Predictions of a model fitted to DFT for real and hypothetical materials.

Compound, Space group, Case, Theory, Result
AsP₂O₃F₃, R3, -, ML-r²SCAN+rVV10, hole effective mass m_p* 3.6 m_e
CoAlF6, P-1, at 300 K, ML-r²SCAN+U, isotopically pure lattice thermal conductivity 9.9 W m⁻¹ K⁻¹
Y3CuAl3Sn2, P-62m, -, ML-r2SCAN, rigidity modulus 45.5 GPa
Ta5W8Ir27, P-6m2, (10-10) surface, ML-r2SCAN, surface energy σ 3.05 J/m²